Surrogate-model predictions

Q: What does surrogate r2SCAN+rVV10 give for Bi₂O₂S(021) on a Dy₂O₂Te(102) substrate?
A: The work of separation is 1.2 J/m².